Machine-learning estimates, not calculations

baddeleyite-type hafnium oxide, Cu interstitial next to the Li interstitial; estimated HSE06 hybrid DFT; E_bind for Cu_i^{••} + Li_i^{•} -> (Cu_i–Li_i)^{•••} (energy released on pairing) -0.28 eV
diamond cubic silicon, Te substitutional next to the Cu interstitial; estimated HSE06 hybrid DFT; E_bind for Fermi energy at the valence band edge (energy released on pairing) -0.7 eV
m-zirconia, substitutional Mn on the Zr site next to substitutional Sn on the Zr site; ML-predicted HSE06 hybrid DFT; E_bind for neutral defects (energy released on pairing) 0.08 eV
alpha-quartz silica (P3221, No. 154), substitutional Ca on the Si site next to substitutional Zr on the Si site; estimated HSE06 hybrid DFT; E_bind for Ca_Si′′ + Zr_Si^{×} -> (Ca_Si–Zr_Si)′′ (energy released on pairing) 0 eV